Machine-learning estimates, not calculations

With ML-estimated r2SCAN+rVV10, we obtain for orthorhombic CrB(111) on trigonal Li₂ZrF₆(202̄1) (remark: this method failed a lab check: work of separation) an ideal work of separation of 0.23 J/m^2.
With ML-estimated r2SCAN+rVV10, we obtain for B1 TbTe(100) on MAX-phase V₂GaC(0001) an ideal work of separation of 2.34 J/m^2.
Calculations on monoclinic TiO(201̄) on SnSe(010) [Cmcm] with ML-estimated r2SCAN+rVV10 (remark: this method failed a lab check: work of separation) yield an ideal work of separation of 1.41 J/m^2.
Calculations on cubic RbI(110) on tetragonal CaMoO₄(112) with ML-estimated r2SCAN+rVV10 yield an ideal work of separation of 0.51 J/m^2.
Calculations on P4/mmm TaRu(101) on I-42d CuInTe2(103) with ML-estimated r2SCAN+rVV10 (remark: this method failed a lab check: work of separation) yield an ideal work of separation of 2.22 J/m^2.
With ML-estimated r2SCAN+rVV10, we obtain for β-Co(111) on tetragonal Zr₃Te(101) an ideal work of separation of 3.01 J/m^2.
Calculations on tetragonal CuAlSe₂(110) on orthorhombic CaSnO₃(001) with ML-estimated r2SCAN+rVV10 yield an ideal work of separation of 1.59 J/m^2.
Calculations on tetragonal NbAs(101) on orthorhombic PdSi(111) with ML-estimated r2SCAN+rVV10 yield an ideal work of separation of 2.92 J/m^2.
Calculations on Fe2P-type Pd₂Si(101̄0) on orthorhombic SrGd₂O₄(001) with ML-estimated r2SCAN+rVV10 (remark: this method failed a lab check: work of separation) yield an ideal work of separation of 1.46 J/m^2.
With ML-estimated r2SCAN+rVV10, we obtain for cubic Mg₃NF₃(100) on orthorhombic OsP₂(101) an ideal work of separation of 1.32 J/m^2.
With ML-estimated r2SCAN+rVV10, we obtain for cubic ZrRu(111) on monoclinic TiO(001) an ideal work of separation of 3 J/m^2.
With ML-estimated r2SCAN+rVV10, we obtain for Fm-3m ThSe(100) on Pm-3m LaPb3(110) an ideal work of separation of 1 J/m^2.
With ML-estimated r2SCAN+rVV10, we obtain for orthorhombic CsS(011) on cubic LaP(100) an ideal work of separation of 0.26 J/m^2.
Calculations on tetragonal CuAu(001) on pyrite-type PtAs₂(110) with ML-estimated r2SCAN+rVV10 (remark: this method failed a lab check: work of separation) yield an ideal work of separation of 2.67 J/m^2.
Calculations on tetragonal HfSiS(001) on cubic ZrO₂(111) with ML-estimated r2SCAN+rVV10 (remark: this method failed a lab check: work of separation) yield an ideal work of separation of 0.37 J/m^2.
With ML-estimated r2SCAN+rVV10, we obtain for tetragonal W₂B(001) on hexagonal Pt₂Si₃(101̄0) an ideal work of separation of 4.08 J/m^2.